Estimates for ideal, clean interfaces

Q: What does estimated r2SCAN+rVV10 give for α-Pt2Si(100) grown on rocksaline MgMoN2(10-12) (remark: this method failed a lab check: work of separation)?
A: The work of separation is 2.15 J/m².

Q: What does estimated r2SCAN+rVV10 give for orthorhombic FeAl6(001) grown on B2 TiTc(111)?
A: The work of separation is 4.82 J/m².